Estimated by a model fitted to DFT

Crystal	Method	Remark	Work of separation [J/m²]
KrF2(112)/LaSeF(10-12) interface	surrogate r2SCAN+rVV10	-	1.89
ZnGeN2(100)/monoclinic BiVO4(11-1) interface	surrogate r2SCAN+rVV10	-	1.32
YSe(100)/ZrB2(0001) interface	surrogate r2SCAN+rVV10	-	3.22
CsPbF3(100)/AlF3(01-12) interface	surrogate r2SCAN+rVV10	-	1.35
hexagonal MoTe2(0001)/La4O4Se3(110) interface	surrogate r2SCAN+rVV10	-	0.41
NdPt2(100)/VFeSb(110) interface	surrogate r2SCAN+rVV10	this method failed a lab check: work of separation	2.93
Nb3Ge(100)/Ti(0001) interface	surrogate r2SCAN+rVV10	-	4.31
ZnSnF6(01-12)/MgPdF6(0001) interface	surrogate r2SCAN+rVV10	-	0.13
PdCoO2(01-15)/TaGe2(0001) interface	surrogate r2SCAN+rVV10	-	2.95
Nb3Si(100)/BeS(110) interface	surrogate r2SCAN+rVV10	this method failed a lab check: work of separation	1.46
Cr3C2(100)/HfIr3(100) interface	surrogate r2SCAN+rVV10	-	5.92
InP(110)/ZnTiO3(10-14) interface	surrogate r2SCAN+rVV10	-	0.81
K2PdCl4(001)/ZnAl2S4(100) interface	surrogate r2SCAN+rVV10	-	0.3
Cu(110)/CuInO2(01-12) interface	surrogate r2SCAN+rVV10	this method failed a lab check: work of separation	1.51
Pd2Ge(10-10)/ZrGe2(001) interface	surrogate r2SCAN+rVV10	-	2.62
Pm-3m Pd3Sn(110) on Pm-3m YB6(110)	surrogate r2SCAN+rVV10	-	3.82